Estimated by a model fitted to DFT

Calculations on YbIn(111) on top of hexagonal molybdenum disulfide (0001) with ML-r2SCAN+rVV10 (remark: this method failed a lab check: work of separation) yield a work of separation of 1.05 J/m².
Calculations on the interface between AgMg(110) and strontium molybdate (112) (scheelite type) with ML-r2SCAN+rVV10 (remark: this method failed a lab check: a work of adhesion's change between two substrates) yield a work of separation of 0.74 J/m².
Calculations on copper(100) on top of titanium(III) oxide (01-12) with ML-r2SCAN+rVV10 yield a work of separation of 1.54 J/m².
With ML-r2SCAN+rVV10, we obtain for platinum(110) on top of Pt3Ge2(101) a work of separation of 3.48 J/m².
Calculations on CaTi2O4(001) on top of tin(100) with ML-r2SCAN+rVV10 yield a work of separation of 1.43 J/m².
Calculations on silver(110) on top of tantalum diantimonide (001) with ML-r2SCAN+rVV10 yield a work of separation of 1.97 J/m².
With ML-r2SCAN+rVV10, we obtain for nickel monoboride (010) on top of cubic zinc sulfide (110) (remark: this method failed a lab check: work of separation) a work of separation of 0.94 J/m².
Calculations on δ-NbN(100) on top of Nb3Au(110) with ML-r2SCAN+rVV10 yield a work of separation of 3.35 J/m².
Calculations on ErNiSb(110) on top of tin telluride (100) with ML-r2SCAN+rVV10 yield a work of separation of 1.28 J/m².
With ML-r2SCAN+rVV10, we obtain for the interface between tungsten(110) and vanadium disilicide (0001) (C40 type) (remark: this method has passed no lab check, and failed one on pairs that react) a work of separation of 5.36 J/m².
Calculations on Hf(0001) on Zr-ended Zr2SnC(0001) (211 MAX structure) with ML-r2SCAN+rVV10 (remark: this method has passed no lab check, and failed one on pairs that react) yield a work of separation of 3.64 J/m².
With ML-r2SCAN+rVV10, we obtain for calcium titanate (100) on top of indium oxyfluoride (101) a work of separation of 1.41 J/m².
Calculations on scandium dodecaboride (100) on top of zirconium monotelluride (10-10) with ML-r2SCAN+rVV10 yield a work of separation of 0.68 J/m².
Calculations on Pnma Cr3C(001) on P63/mmc ZrNi3(10-10) with ML-r2SCAN+rVV10 yield a work of separation of 5.24 J/m².
Calculations on P-62m Pd2Ge(10-10) on Pnnm CuSe2(010) with ML-r2SCAN+rVV10 yield a work of separation of 1.41 J/m².
Calculations on magnesium(10-10) on top of SrZn2P2(0001) with ML-r2SCAN+rVV10 (remark: this method failed a lab check: work of separation) yield a work of separation of 1.01 J/m².